Calculated results with some random noise added

{"formula": "polar orthorhombic HfO2", "case": "first-neighbour pair formed by the Si_Hf substitutional defect and La at a site normally held by Hf", "xc": "approximate HSE06", "neutral-state association energy [eV]": 0.67}